Rough figures, taken from calculations and perturbed at random

{"compound": "wurtzite GaN", "system": "O on N's site next to a vacancy of N", "method": "approximate HSE06", "depth of the +2/+1 level below the CBM [eV]": 0.41}
{"compound": "o-HfO2", "space_group": "Pca21", "system": "Ta on Hf's site", "method": "approximate HSE06", "remark": "some electrons of Ta_Hf(-3) may be the host's own", "charge transition level (-1/-3) below the conduction band minimum [eV]": 1}